Neural-network predictions (not simulated directly)

With ML-DFT-r2SCAN, we obtain for BiTi$_{12}$N$_{3}$O$_{14}$ (space group Cm) a bulk modulus K of 152 GPa.
With ML-PBEsol+U, we obtain for KSr7Fe2Zr3Nb3O24 (space group R3m) a total (electronic + ionic) dielectric constant of 104.
With ML-DFT-r2SCAN, we obtain for the potassium indium copper fluoride K$_{4}$In$_{3}$CuF$_{16}$ (space group I2$_{1}$3) an effective mass of holes of 35 m_0.
Calculations on AlZnIr$_{2}$Ni$_{2}$Ta$_{2}$ (space group P$\bar{4}$m2) with ML-DFT-r2SCAN yield a plasma frequency ω$_{p}$ of 3.30 eV.
Calculations on a Sc$_{0.6}$Mg$_{0.4}$O$_{1.3}$/GaN stack with ML-r2SCAN with hybrid band edges (remark: a learned potential made the glass; this method failed a lab check) yield a conduction band offset (barrier for electrons) of 1.60 eV.
Calculations on YPt$_{4}$Zn$_{2}$Ta intermetallic (space group R$\bar{3}$m) with ML-DFT-r2SCAN yield a shear modulus of elasticity of 49 GPa.
With ML-r2SCAN+rVV10 with HSE06 band edges, we obtain for the Ni (100)–1L SnS$_{2}$ interface (remark: this method failed a lab check) an n-type barrier height of 0.65 eV.
Calculations on Sr4FeIrO8 (space group Cmmm) with ML-r2SCAN+U+rVV10 yield a plasma frequency ω$_{p}$ of 1.17 eV.
Calculations on a (201) slab of Sn$_{2}$AlAsO$_{8}$ (space group C222) with ML-DFT-r2SCAN yield a γ$_{surf}$ of 1.31 J/m².
With ML-r2SCAN+rVV10 with HSE06 band edges, we obtain for the Ag (110)/ScN (100) interface, fit 2 (remark: this method failed a lab check) an n-type barrier height of -0.03 eV.
With ML-DFT-HSE06, we obtain for the point defect Na$_{\mathrm{Ba}}$ in MgBa$_{2}$Si$_{2}$O$_{7}$ (space group C2/c) (remark: further charges may be stable) an ε(0/-) − E$_{v}$ of 0.75 eV.
Calculations on SrCaAgF5 (space group P21/c) with ML-DFT-r2SCAN (remark: without LO-TO splitting) yield a highest optical phonon frequency at Γ of 414 1/cm.